# Output of a DFT surrogate for real and hypothetical materials

CdFeRb4Si2 in #12 / ML-r2SCAN shifted to the HSE06 gap / theoretical maximum power conversion efficiency of a 0.5 μm thick solar cell from direct absorption 20.3 %